Estimates for ideal, clean interfaces

Pnma Cr3C2(100) on F-43m AlP(110) by surrogate r2SCAN+rVV10 (remark: this method failed a lab check: work of separation) -> work of separation per unit area 2.74 J/m²
Ibam V6Si5(010) on I4/mmm Gd2BiO2(101) by surrogate r2SCAN+rVV10 -> work of separation per unit area 2.07 J/m²
Im-3m Mo(110) on P42/mnm MnF2(110) by surrogate r2SCAN+rVV10 (remark: this method failed a lab check: work of separation) -> work of separation per unit area 1.55 J/m²
P6/mmm YGa2(0001) on R-3c AlF3(01-12) by surrogate r2SCAN+rVV10 (remark: this method failed a lab check: work of separation) -> work of separation per unit area 1.25 J/m²